Calculated results with some random noise added

monoclinic hafnium oxide, C-S pair ($\mathrm{C_{O}}$–$\mathrm{S_{O}}$); approximate HSE (remark: a level of C_O–S_O may be missing); (+/0) charge transition level above the VBM 3.47 eV